Estimates, from a fitted model

For each compound: ML-estimated formation enthalpy [eV/atom]; ML-estimated bulk modulus B [gigapascals]; ML-estimated highest phonon frequency [cm-1]; ML-estimated atomic volume [Å³]
CaO6 (calcium oxide): -0.8 25 1354 14.09
KV3S8 (potassium vanadium sulfide) [P21/m]: -0.9 28 529 21.3
Rb2AgLuCl6 (rubidium silver lutetium chloride): -2.1 26 300 28.9
LiSnAuF8 (lithium tin gold fluoride): -2.1 23 687 13.44
MgNiS2 (magnesium nickel sulfide): -1.0 71 363 15.96
RuAl1.53Cu0.47: -0.61 170 375 13.47
Na4Ga2O5 (sodium gallium oxide) [C2/c]: -2.0 66 706 13.25
YbH: -0.52 40 649 16.76
Cd1 Cl1 I4 K2 Rb1: -1.5 12 202 40.2
Dy1 O3 Rh1: -2.5 200 644 11.38
Cl1 O1 Sc1 [Pmmn]: -3.3 40 608 18.25
Cl2 O5: -0.03 11 1194 15.87
B1 Pt3 Te2 [P4332]: -0.24 110 588 18.34
RbTaMoO6 (rubidium tantalum molybdenum oxide): -2.5 72 1040 15.82
RbCuSe (rubidium copper selenide): -0.8 34 194 26.5
K1 O2 Sb1: -1.7 28 627 19.14